Machine-learning estimates, not calculations

## film of orthorhombic HfTe5(021) on rhombohedral InF3(01-12)
estimated r2SCAN+rVV10 results
remark: this method failed a lab check: work of separation
work of separation: 0.4 J/m²

## Li(110) bonded to Na2O(111) (antifluorite structure)
estimated r2SCAN+rVV10 results
remark: this method failed a lab check: a work of adhesion's change between two substrates
work of separation: 0.62 J/m²

## P-6m2 LiPd(10-10) on R-3m Y2C(0001)
estimated r2SCAN+rVV10 results
work of separation: 3.13 J/m²

## film of cubic LaH2(110) on bcc Nb(111)
estimated r2SCAN+rVV10 results
work of separation: 2.14 J/m²